Surrogate-model predictions

Q: What does estimated r2SCAN+rVV10 give for a Rb2PbCl6(110) (Fm-3m)/LiI(110) (Fm-3m) junction?
A: The work of separation W_sep is 0.24 J m⁻².

Task: estimate the estimated r2SCAN+rVV10 result for an YB4(001) (P4/mbm)/Mo3Ga(110) (Pm-3n) junction.
Answer: work of separation W_sep 4.73 J m⁻²

Task: estimate the estimated r2SCAN+rVV10 result for a HfC(100) (Fm-3m)/TbN(100) (Fm-3m) junction (remark: this method failed a lab check: work of separation).
Answer: work of separation W_sep 1.38 J m⁻²

Q: What does estimated r2SCAN+rVV10 give for an Ir(100) (Fm-3m)/RhSi(111) (P2_13) junction?
A: The work of separation W_sep is 4.69 J m⁻².